# Machine-learning estimates for possibly hypothetical materials

Crystal, Method, Remark, Result
InP/In₀.₃₁₂₅Ga₀.₆₈₇₅P heterostructure (substrate: GaAs(001)), ML-HSE06 + SOC, this method failed a lab check, valence band lineup (InP measured from In₀.₃₁₂₅Ga₀.₆₈₇₅P) 0.12 eV
In0.3125Ga0.6875As0.125Sb0.875/Al0.0625Ga0.9375P0.625Sb0.375 on InP(110), ML-HSE06 + SOC, this method failed a lab check, valence band lineup (In₀.₃₁₂₅Ga₀.₆₈₇₅As₀.₁₂₅Sb₀.₈₇₅ measured from Al₀.₀₆₂₅Ga₀.₉₃₇₅P₀.₆₂₅Sb₀.₃₇₅) 0.64 eV
In0.5Al0.1875Ga0.3125As/In0.6875Al0.3125P on InP(001), ML-HSE06 + SOC, this method failed a lab check, valence band lineup (In₀.₅Al₀.₁₈₇₅Ga₀.₃₁₂₅As measured from In₀.₆₈₇₅Al₀.₃₁₂₅P) 0.39 eV
MgS/AlAs₀.₅Sb₀.₅ heterostructure (substrate: InP(001)), ML-HSE06 + SOC, this method failed a lab check, valence band lineup (MgS measured from AlAs₀.₅Sb₀.₅) -2.33 eV